# Machine-learning estimates for materials that may not exist (not calculations)

crystal & symmetry & case & method & heat capacity weighted anharmonic linewidth percent of frequency \\
\hline
WInO4 & Cmmm, no. 65 & at 300 K & ML-r2SCAN+U & 1.29 \\
Al3SiCN3 & Fm-3m, no. 225 & at 300 K & ML-r2SCAN & 0.62 \\
PdFe2BaO6 & R3, no. 146 & at 300 K & ML-r2SCAN & 2.21 \\
Pr2Be2SiO7 & P-421m & at 300 K & ML-r2SCAN & 1.43 \\